These calculated values have been blurred a little, so none is exact.

Within the approximate r2SCAN approximation, the lowest energy found relative to the nearest-neighbour configuration for defects 4.94 Å apart in charge state -2 for the Ga_Zr-N_O associate in monoclinic ZrO2 (P21/c, No. 14) takes the value 0.0 eV.
We consider the Al_Si-B_C associate in 4H-SiC (P63mc, No. 186), for which the approximate r2SCAN lowest energy found relative to the nearest-neighbour configuration for defects 4.4 Å apart in charge state -2 is about -0.70 eV.
For a system consisting of the C_B-Va_B associate in BN (F-43m, No. 216), the approximate r2SCAN lowest energy found relative to the nearest-neighbour configuration for defects 3.61 Å apart in charge state -2 is about 0.4 eV.
When N on O's site next to a vacancy of O in MgO (Fm-3m) is treated with approximate r2SCAN, the lowest energy found relative to the nearest-neighbour configuration for defects 4.21 Å apart in charge state +1 is 0.49 eV.
In the case of the N_O-W_Hf associate in ordered Hf0.5Zr0.5O2 (Pc, No. 7, chemically ordered alloy) (remark: a level of N_O–W_Hf may be missing), the lowest energy found relative to the nearest-neighbour configuration for defects 3.74 Å apart in charge state +1 from approximate r2SCAN is 1.42 eV.
For Mg on Zn's site next to S on O's site in wurtzite ZnO (P63mc), the lowest energy found relative to the nearest-neighbour configuration for defects 3.79 Å apart in charge state 0 expected from approximate r2SCAN is -0.2 eV.
